Surrogate-model predictions

With ML-r2SCAN+rVV10, we obtain for Pnma Ni<sub>2</sub>Ge (100) with a Pm-3m SrTl (100) overlayer a work of separation of 2.02 J/m2.

With ML-r2SCAN+rVV10, we obtain for Fm-3m K<sub>2</sub>Se (111) with a Fm-3m Pd (111) overlayer (remark: this method failed a lab check: work of separation) a work of separation of 0.81 J/m2.

With ML-r2SCAN+rVV10, we obtain for Cmc2<sub>1</sub> BaZnF<sub>4</sub> (110) with a Pbca ZnAs (010) overlayer a work of separation of 0.57 J/m2.

Calculations on P-3m1 Pr<sub>2</sub>O<sub>3</sub> (01-11) with a P4/mcc TaTe<sub>4</sub> (110) overlayer with ML-r2SCAN+rVV10 (remark: this method failed a lab check: work of separation) yield a work of separation of 0.68 J/m2.

Calculations on F-43m SiGe (110) with a R-3c LaCuO<sub>3</sub> (10-14) overlayer with ML-r2SCAN+rVV10 (remark: this method failed a lab check: work of separation) yield a work of separation of 3.67 J/m2.

Calculations on a film of Zr (0001) on ZrN (001) with ML-r2SCAN+rVV10 (remark: this method has passed no lab check, and failed one on pairs that react) yield a work of separation of 2.98 J/m2.

With ML-r2SCAN+rVV10, we obtain for P4<sub>2</sub>/mnm ZnF<sub>2</sub> (100) with a P2/c MgWO<sub>4</sub> (010) overlayer a work of separation of 0.73 J/m2.

With ML-r2SCAN+rVV10, we obtain for Sr(111) on Mo2C(111) (ζ-Fe2N structure) (remark: this method has passed no lab check, and failed one on pairs that react) a work of separation of 2.16 J/m2.